Estimated by a model fitted to DFT

We ran surrogate r2SCAN+rVV10 on P4/mmm MnIr(110) on Pnma Ni2Si(101) and found that its work of separation W_sep is 4.32 J/m².
We ran surrogate r2SCAN+rVV10 on cubic HfMo2 (111) on a cubic HfIr3 (111) substrate and found that its work of separation W_sep is 5.87 J/m².
When hexagonal Nb2AlC (0001) on a tetragonal WO3 (001) substrate is calculated with surrogate r2SCAN+rVV10 (remark: this method failed a lab check: work of separation), the work of separation W_sep is 2.87 J/m².
When tetragonal Co2B (101) on an orthorhombic Cu3Ge (001) substrate is calculated with surrogate r2SCAN+rVV10, the work of separation W_sep is 3.16 J/m².
We ran surrogate r2SCAN+rVV10 on Fm-3m NaF(100) on Pbcn BiVO4(010) and found that its work of separation W_sep is 0.34 J/m².
When orthorhombic Ti3B4 (001) on a cubic NiAl (110) substrate is calculated with surrogate r2SCAN+rVV10, the work of separation W_sep is 3.18 J/m².
We ran surrogate r2SCAN+rVV10 on rhombohedral ZnSnF6 (01-12) on an orthorhombic Si2N2O (100) substrate and found that its work of separation W_sep is 2.53 J/m².
We ran surrogate r2SCAN+rVV10 on monoclinic Sr2Ru3O10 (10-1) on an orthorhombic FeB (001) substrate and found that its work of separation W_sep is 3.54 J/m².
We ran surrogate r2SCAN+rVV10 on P4/mmm NbRu(101) on Fm-3m Co2MnSi(111) and found that its work of separation W_sep is 4.51 J/m².
When C2/m Ni3Sn4(100) on R32 Ni3S2(10-11) is calculated with surrogate r2SCAN+rVV10, the work of separation W_sep is 2.13 J/m².
We ran surrogate r2SCAN+rVV10 on hexagonal Zr5Al3C (0001) on a cubic PbF2 (111) substrate (remark: this method failed a lab check: work of separation) and found that its work of separation W_sep is 1.69 J/m².
When I-42d AgInTe2(110) on F-43m DyNiSb(110) is calculated with surrogate r2SCAN+rVV10, the work of separation W_sep is 1.35 J/m².